# Learned estimates of DFT results for known or invented materials (not simulated directly)

Calculations on the Ba<sub>0.5</sub>Pb<sub>0.5</sub>Zr<sub>0.5</sub>Hf<sub>0.5</sub>O<sub>3</sub>/SrHfO<sub>3</sub> heterojunction grown on Ba<sub>0.5</sub>Pb<sub>0.5</sub>Zr<sub>0.5</sub>Sn<sub>0.5</sub>O<sub>3</sub>(001) with an ML model of a dielectric-dependent hybrid + SOC (remark: this method failed a lab check) yield a valence band offset of Ba<sub>0.5</sub>Pb<sub>0.5</sub>Zr<sub>0.5</sub>Hf<sub>0.5</sub>O<sub>3</sub> with respect to SrHfO<sub>3</sub> of 0.8 eV. Calculations on the Ba<sub>0.5</sub>Ca<sub>0.5</sub>TiO<sub>3</sub>/PbTiO<sub>3</sub> heterojunction grown on SrTiO<sub>3</sub>(001) with an ML model of a dielectric-dependent hybrid + SOC (remark: this method failed a lab check) yield a valence band offset of Ba<sub>0.5</sub>Ca<sub>0.5</sub>TiO<sub>3</sub> with respect to PbTiO<sub>3</sub> of -1.0 eV. With an ML model of a dielectric-dependent hybrid + SOC, we obtain for LaAlO3/NaTa0.25Sb0.75O3 on NaSbO3(001) (remark: this method failed a lab check) a valence band offset of LaAlO<sub>3</sub> with respect to NaTa<sub>0.25</sub>Sb<sub>0.75</sub>O<sub>3</sub> of 0.7 eV. With an ML model of a dielectric-dependent hybrid + SOC, we obtain for the CaHfO<sub>3</sub>/Ba<sub>0.5</sub>Sr<sub>0.5</sub>Hf<sub>0.5</sub>Ge<sub>0.5</sub>O<sub>3</sub> heterojunction grown on Ba<sub>0.5</sub>Ca<sub>0.5</sub>Sn<sub>0.75</sub>Ti<sub>0.25</sub>O<sub>3</sub>(001) (remark: this method failed a lab check) a valence band offset of CaHfO<sub>3</sub> with respect to Ba<sub>0.5</sub>Sr<sub>0.5</sub>Hf<sub>0.5</sub>Ge<sub>0.5</sub>O<sub>3</sub> of 0.0 eV.